{"compound": "Ba3SiTe5", "space_group": "P-43m", "method": "ML-DFT (r2SCAN)", "electron polaron binding [meV]": 26}
{"compound": "RbNaGe2O5", "space_group": "P2_1/c", "method": "ML-DFT (r2SCAN)", "electron polaron binding [meV]": 131}